Calculated results with some random noise added

When S on O's site next to interstitial H in β-Ga2O3 (space group C2/m) is calculated with approximate HSE06, the E_b (neutral pair from neutral constituents, isolated defects minus complex) is 0.14 eV. We ran approximate HSE06 on the Be_Si-Sc_Si complex in 4H-SiC (space group P6₃mc) (remark: Be_Si–Sc_Si can rearrange into a lower defect) and found that its E_b (Be_Si⁰ + Sc_Si⁰ ⇌ (Be_Si–Sc_Si)⁰, isolated defects minus complex) is 1.17 eV. When diffusion of interstitial manganese in ordered ferroelectric ZrHfO₄ (+3 charge state, unpaired electrons: 4) is calculated with approximate r²SCAN, the migration barrier height along [1 0 0] is 2.82 eV. We ran approximate HSE06 on Ga on Al's site next to Si on Al's site in α-Al2O3 (space group R-3c) and found that its E_b (neutral pair from neutral constituents, isolated defects minus complex) is 0 eV. When the N_O-Liᵢ complex in monoclinic HfO₂ (space group P2₁/c) is calculated with approximate HSE06, the E_b (neutral pair from neutral constituents, isolated defects minus complex) is 4.43 eV. We ran approximate HSE06 on the Hf_Zr-V_O complex in monoclinic ZrO₂ (space group P2₁/c) and found that its E_b (Fermi level at the host's own trapped hole's level, isolated defects minus complex) is 0.28 eV. When the C_O-Ge_Si complex in alpha-quartz SiO₂ is calculated with approximate HSE06 (remark: C_O–Ge_Si can rearrange into a lower defect), the E_b (neutral pair from neutral constituents, isolated defects minus complex) is 0.67 eV. When C on B's site next to interstitial H in BN (space group F-43m) is calculated with approximate HSE06, the (2+/1+) thermodynamic transition level above the valence band edge is 0.76 eV. We ran approximate HSE06 on La migration by the vacancy mechanism in Y2O3 (space group Ia-3) (bixbyite, on Y's site, paired with a vacancy of Y, charge -3) and found that its migration barrier for 3D percolation is 2.95 eV. We ran approximate HSE06 on the N_O-Hᵢ complex in anatase TiO₂ (space group I4₁/amd) (remark: the host may rearrange around N_O–H_i(+8); N_O–H_i(+8) may not be converged; the host may rearrange around N_O(+7); N_O(+7) may not be converged) and found that its E_b (N_O⁷⁺ + Hᵢ¹⁺ ⇌ (N_O–Hᵢ)⁸⁺, isolated defects minus complex) is -0.58 eV. When C on S's site next to N on S's site in 2H-MoS2 (space group P63/mmc) is calculated with approximate HSE06, the E_b (C_S⁰ + N_S¹⁻ ⇌ (C_S–N_S)¹⁻, isolated defects minus complex) is 0.47 eV. When Pt on Si's site next to interstitial O in diamond cubic Si (space group Fd-3m) is calculated with approximate HSE06, the (0/1−) thermodynamic transition level above the valence band edge is 0.95 eV. We ran approximate r²SCAN on V_Mg-mediated Zn_Mg diffusion in rocksalt MgO (-2 charge state) (remark: 1 of the search's elastic bands or relaxations gave no result, which could hide a lower path) and found that its migration barrier for 3D percolation is 1.67 eV. When the C_N-Li_Al complex in wurtzite AlN (space group P6₃mc) is calculated with approximate HSE06 (remark: C_N–Li_Al(+2) has rearranged away from the named sites; C_N–Li_Al can rearrange into a lower defect), the (2+/1−) thermodynamic transition level above the valence band edge is 2.35 eV.